Estimates for ideal, clean interfaces

C2/c CaAl$_4$O$_7$(100) covered by P$\bar{3}$1m SrSb$_2$O$_6$(11$\bar{2}$0)
functional: estimated r2SCAN+rVV10
work of separation W$_{sep}$: 1.98 J m-2

F$\bar{4}$3m CdTe(100) covered by Fm$\bar{3}$m KCl(100)
functional: estimated r2SCAN+rVV10
work of separation W$_{sep}$: 0.32 J m-2

Sr(001) on PdSi(011) (MnP structure)
functional: estimated r2SCAN+rVV10
remark: this method has passed no lab check, and failed one on pairs that react
work of separation W$_{sep}$: 2.12 J m-2

F-43m CuCl(110) on P-1 CaGe2O5(10-1)
functional: estimated r2SCAN+rVV10
work of separation W$_{sep}$: 0.77 J m-2

C2/c PrNbO$_4$(22$\bar{1}$) covered by R$\bar{3}$m Sr$_2$NBr(0001)
functional: estimated r2SCAN+rVV10
work of separation W$_{sep}$: 0.61 J m-2

Pna2$_1$ ZnSiN$_2$(100) covered by R$\bar{3}$m Th$_3$N$_4$(01$\bar{1}$5)
functional: estimated r2SCAN+rVV10
work of separation W$_{sep}$: 1.88 J m-2

F$\bar{4}$3m CdSe(100) covered by Fm$\bar{3}$m PbS(110)
functional: estimated r2SCAN+rVV10
work of separation W$_{sep}$: 0.63 J m-2

I4/mmm Y$_2$BiO$_2$(101) covered by Im$\bar{3}$m K(100)
functional: estimated r2SCAN+rVV10
work of separation W$_{sep}$: 0.9 J m-2

Pm$\bar{3}$n Nb$_3$Te(111) covered by P4/mmm NbIr(100)
functional: estimated r2SCAN+rVV10
work of separation W$_{sep}$: 5.26 J m-2

Pm$\bar{3}$m ZrRu(110) covered by P6/mmm YSi$_2$(10$\bar{1}$1)
functional: estimated r2SCAN+rVV10
work of separation W$_{sep}$: 3.11 J m-2

Pm$\bar{3}$m LaPd$_3$(111) covered by Pbcn V$_2$C(010)
functional: estimated r2SCAN+rVV10
work of separation W$_{sep}$: 3.14 J m-2

P4/nmm Ta$_2$Se(001) covered by Cmcm ZrSi$_2$(001)
functional: estimated r2SCAN+rVV10
work of separation W$_{sep}$: 0.53 J m-2

F$\bar{4}$3m CdSe(110) covered by Pnma GeS(100)
functional: estimated r2SCAN+rVV10
work of separation W$_{sep}$: 0.31 J m-2

F$\bar{4}$3m InAs(100) covered by Fm$\bar{3}$m ThN(111)
functional: estimated r2SCAN+rVV10
remark: this method failed a lab check: work of separation
work of separation W$_{sep}$: 2.11 J m-2

interface between Sr(001) and NiSi$_2$(110)
functional: estimated r2SCAN+rVV10
remark: this method has passed no lab check, and failed one on pairs that react
work of separation W$_{sep}$: 1.94 J m-2

Fd$\bar{3}$m C(100) covered by R$\bar{3}$c GaF$_3$(01$\bar{1}$2)
functional: estimated r2SCAN+rVV10
work of separation W$_{sep}$: 0.65 J m-2